cubic BaF₂(110) with a cubic KMgF₃(100) overlayer | ML-r²SCAN+rVV10 with HSE06 band edges | ΔE_c (KMgF₃ relative to BaF₂) 1.01 eV
cubic PbSe(110) with a cubic Cs₂PtCl₆(110) overlayer | ML-r²SCAN+rVV10 with HSE06 band edges | ΔE_c (Cs₂PtCl₆ relative to PbSe) 0.17 eV
monoclinic Nb₂O₅(100) with a trigonal HfS₂(0001) overlayer | ML-r²SCAN+rVV10 with HSE06 band edges | ΔE_c (HfS₂ relative to Nb₂O₅) -0.40 eV
P-31m CaSb2O6(10-12) on R-3 Zn2SiO4(21-31) | ML-r²SCAN+rVV10 with HSE06 band edges | ΔE_c (CaSb₂O₆ relative to Zn₂SiO₄) -0.81 eV
Pnma MgB4(100) on P63/mmc LaSeF(0001) | ML-r²SCAN+rVV10 with HSE06 band edges | ΔE_c (MgB₄ relative to LaSeF) 0.63 eV
pyrochlore-type La₂Zr₂O₇(110) with a cubic Cs₂PtCl₆(110) overlayer | ML-r²SCAN+rVV10 with HSE06 band edges | ΔE_c (Cs₂PtCl₆ relative to La₂Zr₂O₇) -3.48 eV
tetragonal Hg₂GeSe₄(001) with an InSe(0001) (P6₃/mmc) overlayer | ML-r²SCAN+rVV10 with HSE06 band edges | ΔE_c (InSe relative to Hg₂GeSe₄) -0.03 eV
R3m MoS2(0001) on P63/mmc InGaO3(0001) | ML-r²SCAN+rVV10 with HSE06 band edges | ΔE_c (MoS₂ relative to InGaO₃) 0.38 eV
orthorhombic LaYO₃(110) with a tetragonal AgInS₂(101) overlayer, fit 2 | ML-r²SCAN+rVV10 with HSE06 band edges | ΔE_c (AgInS₂ relative to LaYO₃) -3.57 eV
Fm-3m Na2O(110) on I4/mmm Ba3In2O6(001), fit 2 | ML-r²SCAN+rVV10 with HSE06 band edges | ΔE_c (Na₂O relative to Ba₃In₂O₆) 1.52 eV
Fm-3m KH(100) on P63/mmc WS2(0001) | ML-r²SCAN+rVV10 with HSE06 band edges | ΔE_c (KH relative to WS₂) 3.49 eV
Fm-3m CeO2(110) on R-3m SrZrN2(10-14) | ML-r²SCAN+rVV10 with HSE06 band edges | ΔE_c (CeO₂ relative to SrZrN₂) 0.08 eV
tetragonal Ba₂TiSi₂O₈(100) with a monoclinic SrGeO₃(101̄) overlayer | ML-r²SCAN+rVV10 with HSE06 band edges | ΔE_c (SrGeO₃ relative to Ba₂TiSi₂O₈) -0.48 eV
trigonal CaCd₂Sb₂(0001) with an orthorhombic Ag₂BaSnS₄(010) overlayer | ML-r²SCAN+rVV10 with HSE06 band edges | ΔE_c (Ag₂BaSnS₄ relative to CaCd₂Sb₂) -0.20 eV
orthorhombic SrCaSi(100) with a monoclinic ScNbO₄(110) overlayer | ML-r²SCAN+rVV10 with HSE06 band edges | ΔE_c (ScNbO₄ relative to SrCaSi) -0.04 eV
scheelite-type CaWO₄(001) with a zinc-blende BN(100) overlayer | ML-r²SCAN+rVV10 with HSE06 band edges | ΔE_c (BN relative to CaWO₄) 2.73 eV